Estimates for ideal, clean interfaces

compound & functional & remark & work of separation [J/m²] \\
\hline
AgCuS(010) (Cmcm) on BaTiO$_{3}$(100) (P4mm) & surrogate r2SCAN+rVV10 & - & 0.5 \\
ThIr$_{5}$(0001) (P6/mmm) on TaSb$_{2}$(001) (C2/m) & surrogate r2SCAN+rVV10 & - & 4.8 \\
Cu(001) on NaF(110) (rock salt structure) & surrogate r2SCAN+rVV10 & this method failed a lab check: a work of adhesion's change between two substrates & 0.6 \\
RbO(011) (Immm) on YNiSb(110) (F$\bar{4}$3m) & surrogate r2SCAN+rVV10 & - & 0.7 \\